Q: What does ML-DFT-HSE06 give for the (20-1) facet of Ba2SnF8 (C2/m) (from the bulk band edges)?
A: The ionization energy is 10.01 eV.